Surrogate-model predictions

ML-HSE run on monoclinic ZrO2 [P21/c], Al on Zr's site next to interstitial Be finished: pair binding energy (Fermi level in the middle of the gap, positive = bound) = 1.36 eV
surrogate HSE run on 3C-silicon carbide, Ni-Na pair (Ni_Si–Naᵢ) (remark: shallow levels aren't counted) finished: (0/−1) CTL above the VBM = 1.29 eV
ML-predicted HSE run on m-hafnia, Ca-Te pair (Ca_Hf–Te_O) (remark: shallow levels aren't counted) finished: (+2/0) CTL below the CBM = 3.83 eV